Rough figures, taken from calculations and perturbed at random.

Note on the Al(111)–SnS₂ monolayer interface (remark: the sheet didn't stay whole): work of separation without relaxation with approximate r2SCAN+rVV10 is 6.7 J m⁻².
Density functional theory with approximate r2SCAN+rVV10 puts the work of separation without relaxation for the Fe(100)–WSi₂N₄ monolayer interface at about 0.6 J m⁻².
For crystalline TaAlC2 on amorphous HfO2 with 4.5 O/nm² between them (remark: a learned potential made the glass), we find the approximate r2SCAN ideal work of separation with unrelaxed surfaces to be about 3.2 J m⁻².
When the Pb(111)–MoSe₂ monolayer interface is treated with approximate r2SCAN+rVV10, the work of separation without relaxation is 0.64 J m⁻².
The entry for the a-HfO₂/Cr₃Mg interface (remark: a learned potential made the glass) records the approximate r2SCAN ideal work of separation with unrelaxed surfaces as about 1.9 J m⁻².
System: the Ca₂N–SnSe₂ monolayer interface (remark: the sheet didn't stay whole); functional: approximate r2SCAN+rVV10; work of separation without relaxation: 2.08 J m⁻².
Our approximate r2SCAN+rVV10 estimate of the work of separation without relaxation for the 1T-TaSe₂–h-BN monolayer interface is 0.14 J m⁻².
For the a-ZrO₂/crystalline ReTi interface (remark: a learned potential made the glass), the ideal work of separation with unrelaxed surfaces expected from approximate r2SCAN is about 4.21 J m⁻².
The approximate r2SCAN+rVV10 value of the work of separation without relaxation for the Sn(101)–ZrSe₂ monolayer interface is 0.16 J m⁻².
Note that the approximate r2SCAN+rVV10 work of separation without relaxation for monolayer ZrNCl on 1T-TaS2 is 0.39 J m⁻².
The predicted ideal work of separation with unrelaxed surfaces for the a-Al₂O₃/largely disordered AuCa interface, with 2 interfacial O atoms per nm² (remark: a learned potential made the glass), using approximate r2SCAN, is about 2.40 J m⁻².
In the case of monolayer h-BN on As(0001), the work of separation without relaxation from approximate r2SCAN+rVV10 is 0.2 J m⁻².
The approximate r2SCAN+rVV10 result for the work of separation without relaxation of the Cu(111)–GeS monolayer interface is about 1.2 J m⁻².
Entry for the a-SiO₂/HfTl interface (remark: a learned potential made the glass): approximate r2SCAN ideal work of separation with unrelaxed surfaces = about 0.5 J m⁻².
Property: work of separation without relaxation; system: the Mo(100)–SnS₂ monolayer interface (remark: the sheet didn't stay whole); approximate r2SCAN+rVV10 value: 8.10 J m⁻².
At the approximate r2SCAN level, the ideal work of separation with unrelaxed surfaces for the a-HfO₂/Pb₃Tc interface (remark: a learned potential made the glass) is 0.56 J m⁻².
